{"compound": "Cu2FeAlO4", "space_group": "P-3m1", "method": "ML-r2SCAN+U", "conduction-band effective mass [m0]": 4}
{"compound": "ordered CaSe0.75S0.25", "space_group": "P4/mmm", "method": "ML-r2SCAN+rVV10", "conduction-band effective mass [m0]": 0.4}
{"compound": "Ba2CaSc2O6", "space_group": "I4/mmm", "method": "ML-DFT (r2SCAN)", "conduction-band effective mass [m0]": 0.9}
{"compound": "Ra3Sc2Cu2PtO10", "space_group": "C2/m", "method": "ML-DFT (r2SCAN)", "conduction-band effective mass [m0]": 17}